Estimates, from a fitted model

EuCu2GeTe4? ML-estimated band gap energy is 1.27 eV.
Rb2PdGe2? ML-estimated band gap energy is 1.63 eV.
HfS0.6Se1.4? ML-estimated band gap energy is 1.38 eV.
Fmmm Cs2Ba3S4? ML-estimated band gap energy is 3.89 eV.
In0.39Cd0.61Sb0.45Te0.55? ML-estimated band gap energy is 0.84 eV.
Rb3Sb0.41Bi1.59Br9 (No. 164)? ML-estimated band gap energy is 2.61 eV.
Cd0.32Hg0.68Se? ML-estimated band gap energy is 0.50 eV.
Sr0.9Ca0.1Cd2As2? ML-estimated band gap energy is 0.41 eV.
SrAlCr3O7? ML-estimated band gap energy is 2.06 eV.
Cs2SeI6? ML-estimated band gap energy is 1.45 eV.
CeB66? ML-estimated band gap energy is 0.86 eV.
Mg2Si0.3Sn0.7Se4? ML-estimated band gap energy is 2.26 eV.